compound	theory	remark	Young's modulus E [GPa]
melt-quenched amorphous Si$_{57}$Te$_{36}$Se$_{7}$	ML-r²SCAN+rVV10	a learned potential made the glass	36.2
melt-quenched amorphous 52.4HfO$_{2}$·19B$_{2}$O$_{3}$·28.6TiO$_{2}$	ML-r²SCAN+rVV10	a learned potential made the glass	111
melt-quenched amorphous Si$_{75}$C$_{12}$N$_{6}$O$_{7}$ (2.199 g/cc)	ML-r²SCAN+rVV10	a learned potential made the glass	111
amorphous Zr92Sr8 oxide	ML-r²SCAN+rVV10	a learned potential made the glass	130
melt-quenched amorphous 60SiO$_{2}$·32ZrO$_{2}$·8BaO	ML-r²SCAN+rVV10	a learned potential made the glass	73
melt-quenched amorphous 67SiO$_{2}$·29.9MgO·3.1La$_{2}$O$_{3}$	ML-r²SCAN+rVV10	a learned potential made the glass	80
amorphous C45Ca27B23Zr5 oxide	ML-r²SCAN+rVV10	a learned potential made the glass	56
amorphous Hf62Pb29Si9 oxide	ML-r²SCAN+rVV10	a learned potential made the glass	83
melt-quenched amorphous Si$_{0.59}$Al$_{0.41}$O$_{1.261}$N$_{0.356}$	ML-r²SCAN+rVV10	a learned potential made the glass	129
melt-quenched amorphous 69.9Ta$_{2}$O$_{5}$·23HfO$_{2}$·7.1Y$_{2}$O$_{3}$	ML-r²SCAN+rVV10	a learned potential made the glass	98
melt-quenched amorphous Ge$_{58}$Te$_{42}$	ML-r²SCAN+rVV10	a learned potential made the glass	34.7
amorphous Ti54Co46 oxynitride with 81% N	ML-r²SCAN+rVV10	a learned potential made the glass	149
a-Al$_{90}$Nb$_{10}$	ML-r2SCAN meta-GGA	a learned potential made the glass; the modulus is about 15% above a fully relaxed glass's	104
amorphous Si66Ba23Co11 oxide	ML-r²SCAN+rVV10	a learned potential made the glass	56
melt-quenched amorphous 54Y$_{2}$O$_{3}$·46B$_{2}$O$_{3}$	ML-r²SCAN+rVV10	a learned potential made the glass	95
melt-quenched amorphous Mo$_{13}$Zr$_{6}$Si$_{72}$H$_{9}$ (2.580 g/cc)	ML-r²SCAN+rVV10	a learned potential made the glass	141